Estimated by a model fitted to DFT

Q: What does ML-estimated r²SCAN+rVV10 give for Ba2Nb5O9(001) on an IrP3(100) substrate (remark: this method failed a lab check: work of separation)?
A: The interfacial work of separation is 1.8 J/m^2.

Task: estimate the ML-estimated r²SCAN+rVV10 result for Pm-3n V3Ge(100) on P3221 SiO2(01-11) (remark: this method failed a lab check: work of separation).
Answer: interfacial work of separation 2.1 J/m^2

Task: estimate the ML-estimated r²SCAN+rVV10 result for Cu2CdGeTe4(110) on a Si2CN4(100) substrate.
Answer: interfacial work of separation 0.7 J/m^2

Task: estimate the ML-estimated r²SCAN+rVV10 result for Pnnm CuSe2(101) on Fm-3m NdTe(100).
Answer: interfacial work of separation 1.5 J/m^2

Task: estimate the ML-estimated r²SCAN+rVV10 result for Fe(110) on PtSi(111) (MnP structure) (remark: this method has passed no lab check, and failed one on pairs that react).
Answer: interfacial work of separation 3.5 J/m^2

Q: What does ML-estimated r²SCAN+rVV10 give for Ag3AsSe3(11-20) on an Y3GaO6(110) substrate?
A: The interfacial work of separation is 0.6 J/m^2.

Q: What does ML-estimated r²SCAN+rVV10 give for TiS3(001) on a B(11-20) substrate?
A: The interfacial work of separation is 2.4 J/m^2.

Task: estimate the ML-estimated r²SCAN+rVV10 result for Pm-3m NbIr3(110) on Fm-3m Al(111).
Answer: interfacial work of separation 5.3 J/m^2

Task: estimate the ML-estimated r²SCAN+rVV10 result for Pd4S(100) on a Ba3As2O8(0001) substrate (remark: this method failed a lab check: work of separation).
Answer: interfacial work of separation 1 J/m^2

Task: estimate the ML-estimated r²SCAN+rVV10 result for NdPt2(110) on an YbPd(110) substrate.
Answer: interfacial work of separation 2.6 J/m^2

Task: estimate the ML-estimated r²SCAN+rVV10 result for a La(001) coating on TaC(110) (rock salt type) (remark: this method has passed no lab check, and failed one on pairs that react).
Answer: interfacial work of separation 3.7 J/m^2

Q: What does ML-estimated r²SCAN+rVV10 give for Pnnm FeSe2(101) on P4/nmm AgLaOS(102)?
A: The interfacial work of separation is 0.8 J/m^2.

Task: estimate the ML-estimated r²SCAN+rVV10 result for cubic TaN(100) on a Ba3SiO5(001) substrate (remark: this method failed a lab check: work of separation).
Answer: interfacial work of separation 1.4 J/m^2

Q: What does ML-estimated r²SCAN+rVV10 give for a Pt3Sn(111) coating on IrSi(011) (MnP type) (remark: this method has passed no lab check, and failed one on pairs that react)?
A: The interfacial work of separation is 3 J/m^2.

Q: What does ML-estimated r²SCAN+rVV10 give for I4/mcm Mo5Si3(100) on Pm-3n Mo3Si(100)?
A: The interfacial work of separation is 4.6 J/m^2.

Q: What does ML-estimated r²SCAN+rVV10 give for an Au(001) coating on Mg-terminated KMgF3(001) (cubic perovskite type) (remark: this method failed a lab check: a work of adhesion's change between two substrates)?
A: The interfacial work of separation is 0.5 J/m^2.

Q: What does ML-estimated r²SCAN+rVV10 give for Mo2B(001) on a Zr5Si3(10-10) substrate?
A: The interfacial work of separation is 4.6 J/m^2.

Task: estimate the ML-estimated r²SCAN+rVV10 result for YScO3(110) on a PtF4(100) substrate.
Answer: interfacial work of separation 2.7 J/m^2

Q: What does ML-estimated r²SCAN+rVV10 give for TaGe2(10-10) on a NbGa3(101) substrate?
A: The interfacial work of separation is 3 J/m^2.

Task: estimate the ML-estimated r²SCAN+rVV10 result for Cu(111) on a RbBr(100) substrate (remark: this method failed a lab check: work of separation).
Answer: interfacial work of separation 0.4 J/m^2

Task: estimate the ML-estimated r²SCAN+rVV10 result for TiSb2(110) on a CuAu3(111) substrate.
Answer: interfacial work of separation 2.2 J/m^2

Task: estimate the ML-estimated r²SCAN+rVV10 result for Pm-3m CuAu3(100) on Fm-3m NiSi2(111).
Answer: interfacial work of separation 2.6 J/m^2

Task: estimate the ML-estimated r²SCAN+rVV10 result for Ni2B(211) on a Ti3Al(10-10) substrate.
Answer: interfacial work of separation 4.8 J/m^2

Task: estimate the ML-estimated r²SCAN+rVV10 result for ThRh3(111) on a ThN(111) substrate.
Answer: interfacial work of separation 3.9 J/m^2

Task: estimate the ML-estimated r²SCAN+rVV10 result for Mo5Ge3(100) on a Pd2Ge(10-10) substrate.
Answer: interfacial work of separation 2.8 J/m^2

Task: estimate the ML-estimated r²SCAN+rVV10 result for Pd(111) on Ta2O5(110) (B-type pentoxide structure) (remark: this method failed a lab check: a work of adhesion's change between two substrates).
Answer: interfacial work of separation 1.3 J/m^2

Task: estimate the ML-estimated r²SCAN+rVV10 result for Al(100) on a VIr3(110) substrate.
Answer: interfacial work of separation 5.3 J/m^2

Task: estimate the ML-estimated r²SCAN+rVV10 result for ZrSi(010) on a hexagonal MoS2(0001) substrate (remark: this method failed a lab check: work of separation).
Answer: interfacial work of separation 0.4 J/m^2

Task: estimate the ML-estimated r²SCAN+rVV10 result for FePd(101) on an YAg(110) substrate.
Answer: interfacial work of separation 3.1 J/m^2

Q: What does ML-estimated r²SCAN+rVV10 give for Fm-3m TbAs(100) on Cmcm V2B3(111)?
A: The interfacial work of separation is 2 J/m^2.

Task: estimate the ML-estimated r²SCAN+rVV10 result for Cr3C(010) on a Sr(10-11) substrate.
Answer: interfacial work of separation 2.3 J/m^2

Q: What does ML-estimated r²SCAN+rVV10 give for TiGe2(010) on a Bi2Te2S(0001) substrate (remark: this method failed a lab check: work of separation)?
A: The interfacial work of separation is 0.5 J/m^2.